Machine-learning estimates, not calculations

Task: estimate the ML-predicted DFT-r2SCAN result for Geᵢ diffusion in yttrium oxide (Ia3̄) (bixbyite, q=+2).
Answer: migration barrier 1.5 eV

Task: estimate the ML-DFT-r2SCAN result for Taᵢ diffusion in HZO (Pc) (ordered ferroelectric, q=+1).
Answer: migration barrier 2.15 eV

Q: What does surrogate DFT-r2SCAN give for Ag migration by the interstitial mechanism in C (Fd-3m) (diamond-cubic, charge -1)?
A: The migration barrier is 2.37 eV.

Task: estimate the ML-estimated DFT-HSE06 result for Niᵢ diffusion in zirconia (P4₂/nmc) (tetragonal, q=+2).
Answer: migration barrier 2.27 eV

Q: What does surrogate DFT-r2SCAN give for Ti migration by the vacancy mechanism in CoSi2 (Fm-3m) (fluorite-type, on Si's site, paired with a vacancy of Si)?
A: The migration barrier is 2.04 eV.

Q: What does ML-predicted DFT-HSE06 give for Coᵢ diffusion in alumina (C2/m) (θ-phase, q=+3)?
A: The migration barrier is 1.44 eV.

Q: What does ML-DFT-r2SCAN give for Brᵢ diffusion in cuprous oxide (Pn3̄m) (cuprite, q=+1)?
A: The migration barrier is 0.42 eV.

Q: What does ML-DFT-HSE06 give for Se migration by the vacancy mechanism in HfSiO4 (I41/amd) (zircon-type, on O's site, paired with a vacancy of O, charge +2)?
A: The migration barrier is 2.97 eV.